# Properties predicted by machine learning for materials that may not exist (not simulated directly)

Nb3Pt/Ga2AsP(110)
functional: ML-r²SCAN with HSE06 band edges
remark: this method failed a lab check
electron barrier: 0.97 eV

ZrSi on AlGaN2(0001)
functional: ML-r²SCAN with HSE06 band edges
remark: this method failed a lab check
electron barrier: 1.42 eV

Y3Au2 on 6H-SiC(000-1)
functional: ML-r²SCAN with HSE06 band edges
remark: this method failed a lab check
electron barrier: 1.47 eV

Mo3Ge/3C-SiC(001)
functional: ML-r²SCAN with HSE06 band edges
remark: this method failed a lab check
electron barrier: 0.53 eV

W5Si3/InGaAs2(110)
functional: ML-r²SCAN with HSE06 band edges
remark: this method failed a lab check
electron barrier: -0.13 eV

PtBi2 on 6H-SiC(000-1)
functional: ML-r²SCAN with HSE06 band edges
remark: this method failed a lab check
electron barrier: 1.10 eV

V2B3/Si(111), with Er segregated at the interface
functional: ML-r²SCAN with HSE06 band edges
remark: this method failed a lab check; 4f levels left out
electron barrier: 0.35 eV

ReB2 on Si(110), with segregated As
functional: ML-r²SCAN with HSE06 band edges
remark: this method failed a lab check
electron barrier: 0.24 eV

Rh2P/Si(110), with Zn segregated at the interface
functional: ML-r²SCAN with HSE06 band edges
remark: this method failed a lab check
electron barrier: 0.55 eV

TaPd2/AlGaN2(0001)
functional: ML-r²SCAN with HSE06 band edges
remark: this method failed a lab check
electron barrier: 1.40 eV

Sc3Si5 on 3C-SiC(110)
functional: ML-r²SCAN with HSE06 band edges
remark: this method failed a lab check
electron barrier: 0.46 eV

CuSe2/ZnO(000-1)
functional: ML-r²SCAN with HSE06 band edges
remark: this method failed a lab check
electron barrier: 1.71 eV

Ca5Ge3/3C-SiC(110)
functional: ML-r²SCAN with HSE06 band edges
remark: this method failed a lab check
electron barrier: 0.66 eV

TiN/4H-SiC(0001)
functional: ML-r²SCAN with HSE06 band edges
remark: this method failed a lab check
electron barrier: 1.67 eV

HfW2/H-terminated diamond(111)
functional: ML-r²SCAN with HSE06 band edges
remark: this method failed a lab check
electron barrier: 4.41 eV

ZrIr2/CdS(0001)
functional: ML-r²SCAN with HSE06 band edges
remark: this method failed a lab check
electron barrier: -0.35 eV